Within ML-r²SCAN, Mg4Cr3WC8 (P63/mmc) is found to have an interband ε2 (1.25 eV) of 14.
Within ML-r²SCAN, SrAgAlSeO2 (Cmcm) is found to have a predicted least direct gap of 1.9 eV.